# Machine-learning estimates for real and hypothetical materials (not simulated directly)

[ML-DFT-HSE06] amorphous Ge43Si23Sb9Se25 (remark: a learned potential made the glass): predicted electronic band gap ignoring tail states = 1.6 eV
[ML-r²SCAN+U] Mg₉V₁₆O₂₅ (magnesium vanadium oxide) (No. 12): hole mass = 10 m₀
[ML-r²SCAN+rVV10 with HSE06 band edges] C2/m As2Te3(100) on P21/m PbTi3O7(001): valence-band edge of As₂Te₃ above that of PbTi₃O₇ = 1.6 eV
[ML-r²SCAN+rVV10] stack of two SrLu₂O₄ monolayers (remark: this method failed a lab check): work of separation W_sep = 0.42 J/m2
[ML-r²SCAN with hybrid band edges] Ge channel with a Zr₀.₉La₀.₁O₁.₄₂N₀.₃₅ dielectric (remark: a learned potential made the glass; this method failed a lab check): conduction-edge offset (Zr₀.₉La₀.₁O₁.₄₂N₀.₃₅ minus Ge) = 1.7 eV
[ML-r²SCAN+rVV10] amorphous Si74Al17B9 oxide (remark: a learned potential made the glass): Young's modulus of elasticity = 67 GPa
[ML-r²SCAN with HSE06 band edges] Li₂Ta₄O₁₁ (lithium tantalum oxide) (No. 167), Li-on-Ta antisite defect (remark: further charges may be stable): (0/1−) level relative to the valence band maximum = 1.8 eV
[ML-DFT-r2SCAN] Ho₃Co₂Ge₃ (holmium cobalt germanide) (No. 63): plasma frequency ωp = 2.0 eV
[ML-RPBE] (113̄) intermetallic YMn₂Al₃ surface (No. 12): RPBE adsorption energy of OH = -1.4 eV
[ML-DFT-r2SCAN] Cr₃Tc/ZrO₂ interface (remark: a learned potential made the glass; this method failed a lab check): Φm,eff = 4.1 eV
[ML-DFT-r2SCAN] Rh₂CrSi (rhodium chromium silicide) (No. 139): G = 100 GPa
[ML-DFT-r2SCAN] body-centered cubic Mo, dilute In impurity: solution energy relative to the elemental solute = 0.8 eV
[ML-r²SCAN+rVV10 with HSE06 band edges] CuInO₂(112̄0)/cubic GaN(110) interface: valence-band edge of CuInO₂ above that of GaN = 0.7 eV
[ML-RPBE] CdIn₅Ge₈ (cadmium indium germanide) (No. 216), (331) face: oxygen adsorption energy calculated with the RPBE functional = 0.1 eV
[ML-r²SCAN+rVV10] amorphous Cr62Ba28B10 oxide (remark: a learned potential made the glass): E_form = -2.5 eV atom⁻¹
[ML-r²SCAN+rVV10] K₃CuTe₂ (potassium copper telluride) (No. 167), temperature: 300: average LTC at room temperature excluding isotope scattering, from r2SCAN Boltzmann transport calculations = 0.9 W m-1 K-1